Estimated by a model fitted to DFT

the Cd(0001) (P6_3/mmc)/KCl(100) (Fm-3m) interface was studied in ML-r²SCAN+rVV10 (remark: this method failed a lab check: work of separation), where its work of separation equals 0.3 J/m².
Within ML-r²SCAN+rVV10, the Si(100) (Fd-3m)/SiSe2(110) (Ibam) interface is found to have a work of separation of 0.4 J/m².
the Cu3Au(111) (Pm-3m)/Cr2AlC(0001) (P6_3/mmc) interface was studied in ML-r²SCAN+rVV10, where its work of separation equals 3.8 J/m².
Within ML-r²SCAN+rVV10, the Au(110) (Fm-3m)/Cu2CdGeTe4(110) (I-42m) interface (remark: this method failed a lab check: work of separation) is found to have a work of separation of 1.3 J/m².
Fd-3m LuIr2(100) on Fd-3m Si(110) was studied in ML-r²SCAN+rVV10 (remark: this method failed a lab check: work of separation), where its work of separation equals 3.8 J/m².
Within ML-r²SCAN+rVV10, the HfC(100) (Fm-3m)/As2O5(100) (P2_12_12_1) interface (remark: this method failed a lab check: work of separation) is found to have a work of separation of 2.3 J/m².
Within ML-r²SCAN+rVV10, the Sr(10-10) (P6_3/mmc)/Ag(110) (Fm-3m) interface is found to have a work of separation of 1.6 J/m².
Within ML-r²SCAN+rVV10, the SrSe(100) (Fm-3m)/CdP2(010) (Pna2_1) interface is found to have a work of separation of 0.5 J/m².
Within ML-r²SCAN+rVV10, the Lu(0001) (P6_3/mmc)/Hf2N2S(01-11) (P-3m1) interface (remark: this method failed a lab check: work of separation) is found to have a work of separation of 2.2 J/m².
the Pd4Se(100) (P-42_1c)/CaGeN2(001) (I-42d) interface was studied in ML-r²SCAN+rVV10 (remark: this method failed a lab check: work of separation), where its work of separation equals 2.6 J/m².
Within ML-r²SCAN+rVV10, the Fe(111) (Im-3m)/CsICl2(10-11) (R-3m) interface (remark: this method failed a lab check: work of separation) is found to have a work of separation of 1.7 J/m².
Fm-3m Pt(100) on Pm-3m LaSn3(100) was studied in ML-r²SCAN+rVV10, where its work of separation equals 3.8 J/m².